Machine-learning estimates, not calculations

crystal	case	method	result
wurtzite AlN	Cl on the N site paired with a H_i interstitial	estimated HSE06	binding energy of the -1 complex 0.52 eV
cubic GaP	one H atom in an interstitial position immediately neighbouring a single Sc atom replacing Ga	ML-HSE06	binding energy (positive if they attract) (Fermi level at the valence band's top) 0.35 eV